Approximate values: calculated results with some random noise added.

With approximate r2SCAN, the partition energy in Si0.5Ge0.5 relative to Ge for the Br interstitial at the interface between Si0.5Ge0.5 and the Ge(001) substrate (incorporated dose: 1.55x10^14 at/cm2) (remark: the alloy is an ordered stand-in) is 0.05 eV.
The approximate HSE06 data give the pair binding energy (neutral defects, energy cost of separating the pair) for Si on C's site next to interstitial H in 4H-SiC (P63mc) as about 0.9 eV.
Question: For Ta substituting for Zr complexed with Cl substituting for O in monoclinic O2Zr, what is the pair binding energy ((Cl_O–Ta_Zr)• formed from Cl_O• + Ta_Zr×, energy cost of separating the pair) in approximate r2SCAN? Answer: about -0.08 eV.
Evaluating the impurity segregation energy (interface minus bulk In0.5Al0.5As) for a substitutional Zn impurity (Al or In site) at the In0.5Al0.5As/InP(001) interface (incorporated dose: 1.43x10^14 at/cm2) with approximate r2SCAN gives about 0.0 eV.
For reference, the approximate r2SCAN E_mig along [0 0 1] for He hopping between interstitial positions in wurtzite AlN (neutral charge state) is 2.1 eV.
The value we adopt for the approximate r2SCAN+rVV10 with HSE06 band edges band offset CBM(top layer) − CBM(bottom layer) of WSi2N4 on SnSe2 (remark: unreliable, as it has next to no gap) is about 2.00 eV.
